# Predictions of a model fitted to DFT for materials that may not exist

compound	space group	system	method	remark	result
O$_8$ScTlV$_2$(120) surface	P$\bar{4}$, No. 81	from the bulk band edges	ML-HSE	-	ionization potential (IP) 8.75 eV
Y2InCu3	P4mm	-	ML-r²SCAN	-	shear modulus G 35.1 GPa
PTe$_3$(041) surface	Cmcm, No. 63	-	ML-r²SCAN+rVV10	-	γ$_{surf}$ 0.22 J m-2
RbLuSe$_2$ (10$\bar{1}$1) (R$\bar{3}$m) covered by NbN (100) (Fm$\bar{3}$m)	-	-	ML-r²SCAN+rVV10	this method failed a lab check	ideal work of separation (W$_{sep}$) 0.49 J m-2
Nd14O20Se	P-3	-	ML-HSE	-	ε$_∞$ 4.05
Ir (111) contact to ML SnSe	-	-	ML-r²SCAN+rVV10 with HSE06 band edges	this method failed a lab check	Schottky barrier height for electrons 0.77 eV
Li$_3$NbO$_4$ (110) (I$\bar{4}$3m)/K$_3$AuO (110) (Pm$\bar{3}$m) interface	-	-	ML-r²SCAN+rVV10 with HSE06 band edges	-	VBO (Li$_3$NbO$_4$ relative to K$_3$AuO) -2.78 eV
PtAl$_2$ in contact with 3C-SiC (110)	-	-	ML-r²SCAN	-	interfacial energy γ 2.09 J m-2
O$_{24}$PbSn$_3$Zr$_8$	C2, No. 5	-	ML-r²SCAN	without LO-TO splitting	top zone-centre optical mode 726 cm-1
Ag$_5$Mn$_2$Pd$_6$Th$_3$	Cmcm, No. 63	-	ML-r²SCAN	-	plasma frequency ω$_p$ 2.72 eV
BaHf$_7$O$_{16}$Rh	P1, No. 1	W replacing Hf (W$_{Hf}$)	ML-r²SCAN with HSE06 band edges	further charges may be stable	trap level E$_t$ − E$_v$ (+/0) 2.16 eV
Im-3m Fe(100) on Cmc21 ZrGeTe4(010)	-	-	ML-r²SCAN+rVV10 with HSE06 band edges	this method failed a lab check	Schottky barrier height for electrons 0.36 eV
C$_4$In$_3$Zn	P6$_3$/mmc, No. 194	-	ML-r²SCAN+rVV10	-	heat of formation 0.17 eV atom⁻¹
Y (10$\bar{1}$0) contact to ML SnO	-	-	ML-r²SCAN+rVV10	-	unrelaxed interfacial cleavage energy 1.69 J m-2
bilayer Ta2NiS6	-	-	ML-r²SCAN+rVV10	this method failed a lab check	work of adhesion (W$_{ad}$) 0.328 J m-2
stack of two PdSeO$_3$ monolayers	-	-	ML-r²SCAN+rVV10	this method failed a lab check	work of adhesion (W$_{ad}$) 0.408 J m-2